Ga12Ge14Te74 glass | ML-r2SCAN+rVV10 (remark: a learned potential made the glass) | mean bond length 2.700 Å
92.8MgO-3.1Y2O3-4.1SnO2 glass (mol%) | ML-r2SCAN+rVV10 (remark: a learned potential made the glass) | mean bond length 2.063 Å